Predictions of a model fitted to DFT (not first-principles results):

Within ML-HSE06, a P interstitial in Ba$_3$PON$_3$ (space group P2$_1$3, No. 198) (remark: further charges may be stable) is found to have an ε(-/0) − E$_v$ of 1.96 eV.
Within ML-r2SCAN, ZnMoO$_4$ (zinc molybdenum oxide) (space group Cmmm, No. 65) (temperature: 300) is found to have an average lattice thermal conductivity κ$_L$ at room temperature without isotope scattering (Boltzmann transport equation, r2SCAN) of 5.2 W m-1 K-1.
Within ML-r2SCAN, PGdTe2SeS (space group P1) (temperature: 300) is found to have an average lattice thermal conductivity κ$_L$ at room temperature without isotope scattering (Boltzmann transport equation, r2SCAN) of 1.16 W m-1 K-1.
The (010) surface plane of Y$_2$Ga$_4$O$_9$ (yttrium gallium oxide) (space group Pbam, No. 55) was studied in an ML model of the study of adsorption in HSE06 (starting from r²SCAN's structures), where its adsorption energy E$_{ads}$ of OH calculated with the HSE06 hybrid functional equals 1.37 eV.
Within ML-DD-RSH-CAM, an Al-on-Cu antisite in CuAlO$_2$ (copper aluminum oxide) (space group R$\bar{3}$m, No. 166) (remark: further charges may be stable) is found to have an ε(0/+) − E$_v$ of 2.38 eV.
Within ML-r²SCAN+rVV10, I$\bar{4}$ Cu$_2$ZnSnSe$_4$ (100) on a Pm$\bar{3}$m Ca$_3$SnO (100) substrate (remark: this method failed a lab check) is found to have a work of separation of 1.49 J m⁻².
Pbam Bi$_2$Al$_4$O$_9$ (100) covered by R$\bar{3}$m NaHF$_2$ (01$\bar{1}$2) was studied in ML-r²SCAN+rVV10 with HSE06 band edges, where its valence band discontinuity ΔE$_v$ (positive if higher in the film) equals -4.34 eV.
Within ML-HSE06, the (001) surface plane of BiZn$_2$AsO$_6$ (space group P$\bar{1}$, No. 2) (from the bulk band edges) is found to have an ionization potential of 6.82 eV.
Within ML-r²SCAN+rVV10, amorphous Ti54Ta39Bi7 oxide (remark: a learned potential made the glass) is found to have a dens. of 6.05 g/cm^3.
Within ML-r²SCAN+U, a single Pt ↔ Zn site swap in Zn$_8$Pd$_3$Pt$_9$O$_{32}$ (zinc palladium platinum oxide) (space group C2/m, No. 12) (charge: 0) is found to have an antisite pair formation energy (nearby sites) of 1.64 eV.
Al$_2$Ge$_2$TeWO$_{12}$ (space group P$\bar{1}$, No. 2) was studied in ML-r²SCAN+U+rVV10 (remark: without LO-TO splitting), where its highest-frequency Γ mode without LO–TO splitting equals 893 cm⁻¹.
the junction between In$_{0.25}$Al$_{0.75}$As$_{0.4375}$P$_{0.5625}$ and In$_{0.1875}$Al$_{0.8125}$As$_{0.25}$P$_{0.75}$, strained to GaAs (001) was studied in ML-HSE06 + spin-orbit coupling (remark: this method failed a lab check), where its valence band discontinuity ΔE$_v$ (positive if higher in the first layer) equals 0.10 eV.